{"compound": "Au1 Ni8(41̄3̄2) surface", "space_group": "#148", "method": "ML-DFT (r2SCAN)", "work function [eV]": 4.72}